Formula & Space group & Functional & Drude plasma energy ħΩ_p [eV] \\
\hline
Al2CoIn & #139 & ML-DFT-r2SCAN & 3.78 \\
Rh2BP & #26 & ML-DFT-r2SCAN & 3.16 \\
Fe5SrSi2 & #160 & ML-DFT-r2SCAN & 3.51 \\
Co2GaRu5W2 & #127 & ML-DFT-r2SCAN & 2.84 \\
Nd3Si2W3N2 & #221 & ML-r²SCAN+rVV10 & 3.48 \\
PtCo6Hf & #146 & ML-DFT-r2SCAN & 3.37 \\
Sn6AuMg & #12 & ML-DFT-r2SCAN & 5.50 \\
Ag3In5 & Cmcm & ML-DFT-r2SCAN & 6.31 \\
CuIr2Au4 & #9 & ML-DFT-r2SCAN & 3.77 \\
BiAl2Ca8 & #71 & ML-DFT-r2SCAN & 1.95 \\
Ir2NiGe3 & #167 & ML-DFT-r2SCAN & 5.25 \\
MnSbTe & #198 & ML-DFT-r2SCAN & 1.81 \\
Zr3ScGe2S2 & #156 & ML-DFT-r2SCAN & 3.29 \\
In4Zn10Mg3Ba & #35 & ML-DFT-r2SCAN & 4.36 \\
YMgScGa3Ag2 & Cmcm & ML-DFT-r2SCAN & 3.66 \\
Mn2YGe2 & #139 & ML-DFT-r2SCAN & 2.10 \\
Ni3Co4V2 & #12 & ML-DFT-r2SCAN & 3.07 \\
PdCoAs6 & #12 & ML-DFT-r2SCAN & 2.40 \\
Sc4TeAu3 & P4/mmm & ML-DFT-r2SCAN & 4.12 \\
Ca2Zn4Cu3F24 & P42/mmc & ML-DFT-r2SCAN & 1.05 \\
ZnIn4Ba5 & #123 & ML-DFT-r2SCAN & 4.04 \\
PtHf2Ge & #63 & ML-DFT-r2SCAN & 3.62 \\
Hf4Co3Sn3Rh2 & Pmc21 & ML-DFT-r2SCAN & 1.79 \\
SnPdRhHf & #216 & ML-DFT-r2SCAN & 4.22 \\
RuFeCrGe & #216 & ML-DFT-r2SCAN & 0.91 \\
BaPt2Bi2 & C2/m & ML-DFT-r2SCAN & 3.74 \\
Ru3LaSi2 & #129 & ML-DFT-r2SCAN & 4.04 \\
ScMgHfCaN4 & #14 & ML-DFT-r2SCAN & 2.81 \\
BaLa3Mg6Ge8Ir2 & #25 & ML-DFT-r2SCAN & 2.75 \\
OsCa2O4 & #123 & ML-DFT-r2SCAN & 1.93 \\
NiLaSe2 & #123 & ML-r²SCAN+U & 2.59 \\
PtNi2Fe3 & #65 & ML-DFT-r2SCAN & 6.13 \\